# Learned estimates of DFT results

## monoclinic HfI₂Br₂ (#13)
ML-r2SCAN+rVV10 results
formation energy from the elements: -1.31 eV per atom

## rhombohedral Sc₂Hf₃C₄N(0001) surface (#166)
ML-DFT (r2SCAN) results
γ_surf: 2.68 J/m2

## tetragonal KCsCdF₄ (#107)
ML-DFT (r2SCAN) results
mh: 1.77 m_0

## monoclinic SbXeF₇ (#14)
ML-r2SCAN+rVV10 results
formation energy from the elements: -1.84 eV per atom

## BaPtZnAl (R3m)
ML-DFT (r2SCAN) results
formation energy from the elements: -0.71 eV per atom

## trigonal W₆B₂C (#149)
ML-DFT (r2SCAN) results
bulk resistivity at room temperature: 49 micro-ohm cm

## monoclinic MgMoO₄ (#13), substitutional Li on the Mg site
ML-hybrid DFT (HSE06) results
remark: further charges may be stable
trap level Et − Ev (-1/0): 0.84 eV

## GaS(0001)/CuInS₂(110) junction
ML-r2SCAN+rVV10 with HSE06 band edges results
barrier height for holes going from the film to the substrate: -0.46 eV

## monoclinic Cu₅V₂O₁₀(113̄) surface (#14)
ML-RPBE results
RPBE ΔE_ads(*O): 2.91 eV

## trigonal Cs₃HBr₂(0001) surface (#164)
ML-r2SCAN+rVV10 results
ionization potential (IP): 4.12 eV

## hexagonal Y₃Mg₃IrCu₂ (#189)
ML-DFT (r2SCAN) results
plasma frequency ωp: 3.50 eV

## orthorhombic Ba₅Sb₅Br₃ (#71)
ML-r2SCAN+rVV10 results
plasma frequency ωp: 1.91 eV

## Pd3Au2Ga2 (C2/m), (11-1) surface
ML-DFT (r2SCAN) results
workfunction: 4.65 eV

## trigonal Ni₂Al₃ (#164), migration of the Al interstitial, path: the easiest
ML-r2SCAN on a learned potential's paths results
diffusion barrier: 0.63 eV

## RaMgCa5Bi2SiO6 (Cmcm)
ML-DFT (r2SCAN) results
formation energy from the elements: -2.54 eV per atom

## rhombohedral Hg₄AgF₁₀ (#166)
ML-PBEsol+U results
total (electronic + ionic) dielectric constant: 11.5